Machine-learning estimates for materials that may not exist (not calculations):

| crystal | theory | remark | conduction band offset (CBO, the insulator relative to the semiconductor) [eV] |
|---|---|---|---|
| 4H-SiC with an a-B₀.₈Nb₀.₂O₁.₇ overlayer | ML-r2SCAN with hybrid band edges | a learned potential made the glass; this method failed a lab check | 1.1 |
| gallium nitride with an a-Al₀.₈Ge₀.₂O₁.₆ overlayer | ML-r2SCAN with hybrid band edges | a learned potential made the glass; this method failed a lab check | 2.2 |